Estimates, from a fitted model

Columns: ML-estimated room-temperature thermal conductivity [W/(m K)]; ML-estimated formation enthalpy [eV/atom]; ML-estimated bulk modulus [gigapascals]; ML-estimated Debye temperature [K]; ML-estimated average volume per atom [Å³]
sodium neodymium titanium oxide NaNdTi2O6 | 1.95 -3.3 160 560 11.7
yttrium neodymium vanadium oxide Y0.97Nd0.03VO4 | 9.1 -3.2 130 469 13.4
intermetallic HoCu3.06Ga8.94 (No. 139) | 33.3 -0.26 90 339 16.2
Sc1.96Ti0.04CCl2 | 6.8 -1.8 50 383 18.4
CrCuTe2 | 1.37 -0.31 52 173 23
La3InHgTe7 | 0.53 -1.3 39 174 33
C0.96N0.04 | 108 0.04 130 1011 8.9
intermetallic SmAl2Ir | 14.9 -0.9 110 279 18.8
In1 O1 S2 Sb1 | 1.34 -0.9 40 228 21
O1 Se1 Si1 | 5.0 -1.8 20 254 22
ytterbium holmium scandium oxide Yb0.05Ho0.95ScO3 | 2.74 -4.0 180 519 12.2
mercury beryllium selenide Hg0.93Be0.07Se | 0.81 -0.25 55 149 27
barium lanthanum selenide BaLa2Se4 | 1.07 -2.3 55 219 29
lithium zinc antimonide LiZn4Sb3 | 2.31 -0.23 45 213 23
Ba3SiCl2 | 0.80 -1.7 27 190 36
Li2TiMoO6 | 2.84 -2.5 90 521 10.3
Sb2Se2.25S0.75 | 0.86 -0.26 29 182 26
iron aluminum sulfide FeAlS3 | 3.15 -1.0 48 323 18.4
ordered Mg0.2Cd0.8Se | 2.88 -0.9 52 188 28
yttrium oxide Y5O7 | 13.8 -4.0 150 486 14.9
Zr2Ni12Sb7 | 4.05 -0.44 150 328 15.4
NbCu3Se0.18S3.82 | 3.54 -0.71 44 289 20
arsenic trifluoride (AsF3) | 1.29 -2.2 9 186 16.5
sodium tin arsenide Na3SnAs7 (No. 11) | 1.07 -0.29 29 225 25
beryllium gallium chromium oxide BeGa1.98Cr0.02O4 | 11.7 -2.5 210 666 9.4
rubidium scandium selenide RbScSe2 | 1.99 -1.8 44 251 27
Br1 Fe1 O4 | 3.14 -0.53 38 306 14.3
As1 Na3 S3 Se1 | 0.93 -0.9 24 222 23
Tb0.85La0.15H3NCl3 (No. 2) | 1.25 -1.5 26 248 16.7
Fm-3m TeSe2 | 1.46 -0.02 22 163 28
germanium monoxide (GeO) | 6.4 -1.4 40 380 15.0
F-43m Al0.1B0.9P | 114 -0.54 160 881 12.6